- SrMnCuP in P4/nmm: ML-DFT (r2SCAN) modulus of hydrostatic compression 55 GPa
- InCa3O in Pm-3m: ML-DFT (r2SCAN) modulus of hydrostatic compression 52 GPa
- C13H9CdNO4 in C2/c: ML-r²SCAN+rVV10 modulus of hydrostatic compression 16 GPa
- NdFe2O in I41/amd: ML-DFT (r2SCAN) modulus of hydrostatic compression 114 GPa
- NiSc2Ba2Te2O12 in R-3: ML-r²SCAN+U modulus of hydrostatic compression 96 GPa
- Ni18Ti2Ra2O25 in P1: ML-r²SCAN+U modulus of hydrostatic compression 159 GPa
- IrCa2Ge2 in C2/m: ML-DFT (r2SCAN) modulus of hydrostatic compression 70 GPa
- Ta2TiSe6 in C2/m: ML-r²SCAN+rVV10 modulus of hydrostatic compression 35 GPa
- Sc3TaNi3Sn2Ir3 in P3m1: ML-DFT (r2SCAN) modulus of hydrostatic compression 172 GPa
- Sr2AuAl6Si4 in Cmmm: ML-DFT (r2SCAN) modulus of hydrostatic compression 71 GPa
- Ca2GeTe2Se2 in P21/m: ML-r²SCAN+rVV10 modulus of hydrostatic compression 32 GPa
- CaLaPt2As2 in P4mm: ML-DFT (r2SCAN) modulus of hydrostatic compression 94 GPa
- NiCu2Zr2 in Immm: ML-DFT (r2SCAN) modulus of hydrostatic compression 140 GPa
- Ta3CrTe2Mo2S7 in I4/mmm: ML-r²SCAN+rVV10 modulus of hydrostatic compression 47 GPa
- Sc2MgSb4 in P-4m2: ML-r²SCAN+rVV10 modulus of hydrostatic compression 61 GPa
- AlTa2AsP2O14 in P-1: ML-r²SCAN+U modulus of hydrostatic compression 56 GPa